Surrogate-model predictions

At the ML-estimated hybrid DFT (HSE06) level, interstitial Fe next to interstitial Fe in alpha-Al2O3 (R-3c) shows a complex binding energy for neutral pair from neutral constituents (positive = bound) of 0.66 eV.

At the ML-predicted hybrid DFT (HSE06) level, Hf on Ga's site next to Ta on Ga's site in wurtzite GaN (P63mc) shows a complex binding energy for Hf(Ga)^{+} + Ta(Ga)^{2+} ⇌ (Hf(Ga)–Ta(Ga))^{3+} (positive = bound) of -0.8 eV.

According to ML-hybrid DFT (HSE06), interstitial fluorine adjacent to the silicon vacancy in low quartz (SiO2) has a complex binding energy for V(Si)^{0} + F(i)^{-} ⇌ (V(Si)–F(i))^{-} (positive = bound) of 1.7 eV.

At the ML-DFT (r2SCAN) level, As migration by the vacancy mechanism in HfO2 (P21/c) (monoclinic, on O's site, paired with a vacancy of O, charge -1) shows a migration barrier of 3.25 eV.

According to ML-hybrid DFT (HSE06), Hf on Ga's site next to interstitial K in beta-Ga2O3 (C2/m) has a complex binding energy for Fermi energy at the conduction band edge (positive = bound) of -0.34 eV.

At the estimated hybrid DFT (HSE06) level, interstitial sodium adjacent to phosphorus replacing nitrogen in wurtzite AlN shows a complex binding energy for Fermi energy at the conduction band edge (positive = bound) of 0.61 eV.

According to ML-estimated DFT (r2SCAN), Te migration by the vacancy mechanism in HfSiO4 (I41/amd) (zircon-type, on O's site, paired with a vacancy of O, charge -2) has a migration barrier of 4.65 eV.

According to ML-predicted hybrid DFT (HSE06), sodium replacing gallium adjacent to lanthanum replacing gallium in cubic GaAs has a complex binding energy for La(Ga)^{0} + Na(Ga)^{2-} ⇌ (La(Ga)–Na(Ga))^{2-} (positive = bound) of 0.04 eV.

According to ML-estimated hybrid DFT (HSE06), interstitial cobalt adjacent to arsenic replacing indium in zinc-blende InP (F-43m) (remark: shallow levels aren't counted) has an ε(+/2+) − Ev of 0.34 eV.

At the estimated DFT (r2SCAN) level, migration of the antimony interstitial in garnet Y3Al5O12 (net charge +5) shows a migration barrier of 2.01 eV.

At the ML-predicted hybrid DFT (HSE06) level, Ta on La's site next to interstitial K in rhombohedral LaAlO3 (R-3c) shows a complex binding energy for Fermi energy at the valence band edge (positive = bound) of 0.09 eV.

According to ML-estimated hybrid DFT (HSE06), migration of the palladium interstitial in zinc-blende ZnSe (singly positive) has a migration barrier of 0.22 eV.

According to ML-predicted hybrid DFT (HSE06), the lanthanum vacancy adjacent to tantalum replacing lanthanum in hexagonal La2O3 (remark: shallow levels aren't counted) has an ε(-/+) − Ev of 1.45 eV.

According to ML-hybrid DFT (HSE06), C on Si's site next to Sr on Si's site in β-Si3N4 (P63/m) has a complex binding energy for C(Si)^{+} + Sr(Si)^{+} ⇌ (C(Si)–Sr(Si))^{2+} (positive = bound) of 1.75 eV.

At the estimated hybrid DFT (HSE06) level, titanium replacing boron adjacent to gallium replacing boron in hexagonal BN (remark: shallow levels aren't counted) shows an ε(-/0) − Ev of 4.25 eV.

According to estimated hybrid DFT (HSE06), B on C's site next to Zn on C's site in C (Fd-3m) (remark: shallow levels aren't counted) has an ε(0/+) − Ev of 0.58 eV.